Crystal	Symmetry	System	Functional	E_form [eV]
Ca1 Ge1 S4 Sr1	P21/m	neutral missing S atom, S-rich regime	ML-r2SCAN+rVV10	1.7
As1 Ba6 Mo5 O24	P-1	neutral missing O atom, O-rich regime	ML-DFT (PBEsol)	-0.2
Ba3 O6 Pt1 Zn1	R-3c	neutral missing Pt atom, Pt-rich regime	ML-r2SCAN meta-GGA	4.6
Cd1 Li2 O4 Si1	Pnma	neutral missing O atom, O-rich regime	ML-r2SCAN meta-GGA	5.1